These calculated values have been blurred a little, so none is exact.

The approximate HSE06 hybrid DFT binding energy (positive if they attract) (Al_Hf(0) + Ti_Hf(0) → Al_Hf–Ti_Hf(0)) for Al substituting for Hf adjacent to Ti substituting for Hf in baddeleyite-type hafnia is 0.4 eV.
In the case of N on S's site next to O on S's site in 2H-WS2 (P63/mmc), the binding energy (positive if they attract) (Fermi level at the conduction band's bottom) from approximate HSE06 hybrid DFT is about 0.13 eV.
For reference, the approximate HSE06 hybrid DFT binding energy (positive if they attract) (Fermi level at mid-gap) for C substituting for Si adjacent to a Cu interstitial in α-quartz silica (P3_221, trigonal) (remark: C_Si–Cu_i can rearrange into a lower defect) is about 0.88 eV.
The approximate r2SCAN meta-GGA data give the binding energy (positive if they attract) (N_O(-1) + Sr_La(-1) → N_O–Sr_La(-2)) for N substituting for O adjacent to Sr substituting for La in hexagonal lanthana as -0.9 eV.
For a system consisting of Al substituting for Hf adjacent to F substituting for O in HZO (Pc, monoclinic, an ordered alloy), the approximate HSE06 hybrid DFT binding energy (positive if they attract) (Al_Hf(0) + F_O(+1) → Al_Hf–F_O(+1)) is about -0.03 eV.
